crystal, space group, method, estimated bandgap [eV]
Ba4LiPo3Br4, P-6m2, ML-HSE06, 0.1